compound, space group, system, functional, surface energy [J m-2]
Co5Ge, P-62m, (20-21) surface, ML-r²SCAN, 1.90
PtSn2Al6, Immm, (100) surface, ML-r²SCAN, 0.86
UPdTi, Pnma, (001) surface, ML-r²SCAN, 1.72
Sr2LiSbSe, P63/mmc, (10-12) slab, ML-r2SCAN+rVV10, 0.78
BiTaF8 (bismuth tantalum fluoride), Pnma, (1 0 0) slab, ML-r2SCAN+rVV10, 0.26
Sm2Pt2In, P4/mbm, (201) surface, ML-r²SCAN, 1.07
GaSi2Bi, Pmmn, (0 1 1) slab, ML-r2SCAN+rVV10, 0.72
BaBe3Si2, P6/mmm, (10-10) surface, ML-r²SCAN, 0.73
Ag2PbBeS4 (silver lead beryllium sulfide), I-4, (1 1 0) slab, ML-r2SCAN+rVV10, 0.59
P4Se5, Pna21, (0 1 1) slab, ML-r2SCAN+D4, 0.14
Sr2PtP3 (strontium platinum phosphide), Fmmm, (1 2 0) slab, ML-PBEsol, 0.76
intermetallic Cr3Al, Pm-3n, (1 0 0) slab, ML-r²SCAN, 1.92
silver thioarsenate (Ag3AsS4), P-43m, (2 1 1) slab, ML-r²SCAN, 0.25
W2Pd2Co3Hf3N, P4132, (1 1 0) slab, ML-r²SCAN, 2.58
Hg3Ga4In4Sb4Te9, P-1, (1 0 1) slab, ML-r2SCAN+rVV10, 0.45
BaRaW6O20 (barium radium tungsten oxide), P63/mmc, (30-31) slab, ML-r²SCAN, 0.60